Machine-learning estimates, not calculations

| Formula | Space group | Case | Functional | Remark | Result |
|---|---|---|---|---|---|
| monoclinic zirconium dioxide | - | migration of the As_O–v_O pair, -1 charge state | surrogate r2SCAN meta-GGA | - | migration barrier 2.86 eV |
| monoclinic hafnia | P21/c | vanadium in an interstitial position paired with Sr substituting for Hf | surrogate HSE06 hybrid DFT | shallow levels aren't counted | triple acceptor level (2-/3-) above Ev 5.36 eV |
| 3C-silicon carbide | - | migration of the Mo_C–v_C pair, neutral | ML-estimated HSE06 hybrid DFT | - | migration barrier 5.4 eV |
| ordered Hf0.5Zr0.5O2 | Pc | O_i-Y_Hf pair, ordered alloy | ML-estimated HSE06 hybrid DFT | shallow levels aren't counted | double donor level (2+/+) above Ev 0.57 eV |
| GaP (gallium(III) phosphide) | - | C_i-W_Ga pair | estimated HSE06 hybrid DFT | shallow levels aren't counted | double donor level (2+/+) above Ev 0.13 eV |
| GaAs (gallium(III) arsenide) | - | N_As-Ca_Ga pair | ML-HSE06 hybrid DFT | - | Eb (Ca_Ga (q = -1) + N_As (q = 0) ⇌ (Ca_Ga-N_As) (q = -1), energy released on pairing) 0.89 eV |
| GaN (gallium(III) nitride) | - | O_i-Si_N pair | ML-predicted HSE06 hybrid DFT | - | Eb (Si_N (q = +3) + O_i (q = +1) + h⁺ ⇌ (Si_N-O_i) (q = +5), energy released on pairing) 3.35 eV |
| theta-Al2O3 | C2/m | C on O's site next to a vacancy of O | ML-HSE06 hybrid DFT | - | Eb (C_O (q = -2) + v_O (q = 0) ⇌ (C_O-v_O) (q = -2), energy released on pairing) 0.6 eV |